{"formula": "CaFe2O4", "sg": "Fd-3m", "case": "(110) surface", "xc": "ML-r2SCAN+U", "γ_surf [J/m2]": 1.1}
{"formula": "Cs6Rb3Hg6As7", "sg": "C2/c", "xc": "ML-r2SCAN+rVV10", "effective mass of a hole (m*h) [mₑ]": 1.8}
{"formula": "AlNi6W", "sg": "Pc", "xc": "ML-r2SCAN", "enthalpy of formation [eV/atom]": -0.2}
{"formula": "SrO-terminated cubic perovskite-type SrTiO3(001)/Ir(001) interface", "xc": "ML-r2SCAN+rVV10 with HSE06 band edges", "Schottky barrier height for electrons [eV]": 1.0}
{"formula": "RaSrGa4O8", "sg": "Imm2", "xc": "ML-r2SCAN", "r2SCAN-BTE orientationally averaged lattice thermal conductivity at room temperature in the isotopically pure limit [W/(m·K)]": 2.3}
{"formula": "Al2Zn9FeNi6Ag12", "sg": "C2/m", "xc": "ML-PBEsol + SOC", "ρ(300 K) [μΩ cm]": 14}
{"formula": "Ti65Si17Ni11B7 glass", "xc": "ML-r2SCAN", "remark": "a learned potential made the glass; the modulus is about 15% above a fully relaxed glass's", "Young modulus [GPa]": 134}
{"formula": "CoVO4", "sg": "Pna2_1", "xc": "ML-r2SCAN+U", "remark": "without LO-TO splitting", "highest optical phonon frequency at Γ [1/cm]": 891}
{"formula": "rock salt-type NaCl(110)/NiAl(110) interface", "xc": "ML-r2SCAN+rVV10 with HSE06 band edges", "Schottky barrier height for electrons [eV]": 3.0}
{"formula": "MgS/GaAs0.625Sb0.375 on InP(001)", "xc": "ML-HSE06 + SOC", "remark": "this method failed a lab check", "CBO (GaAs0.625Sb0.375 relative to MgS) [eV]": -0.7}
{"formula": "TlTe", "sg": "Cmcm", "case": "(010) surface", "xc": "an ML model of the study of adsorption in HSE06 (starting from r2SCAN+rVV10's structures)", "E_ads of CO (HSE06) [eV]": 0.0}
{"formula": "Pa-3 PtP2(100) covered by P4/nmm BiOF(001)", "xc": "ML-r2SCAN+rVV10", "remark": "this method failed a lab check", "interfacial work of separation [J/m2]": 0.6}
{"formula": "stack of two MgAl2Se4 monolayers", "xc": "ML-r2SCAN+rVV10", "remark": "this method failed a lab check", "work of adhesion [J/m2]": 0.23}
{"formula": "TiSnO4", "sg": "Cmm2", "case": "pair of Ti_Sn and Sn_Ti antisite defects, charge: 0", "xc": "ML-r2SCAN", "site-exchange energy for two neighboring atoms [eV]": -0.2}
{"formula": "80.4ZnO–13.8SnO2–3.2In2O3–2.6Ga2O3 glass (mol%)", "xc": "ML-r2SCAN+rVV10", "remark": "a learned potential made the glass", "Young modulus [GPa]": 102}
{"formula": "W5S4", "sg": "I4/m", "case": "(110) facet", "xc": "an ML model of the study of adsorption in HSE06 (starting from r2SCAN+rVV10's structures)", "E_ads of CO (HSE06) [eV]": -1.3}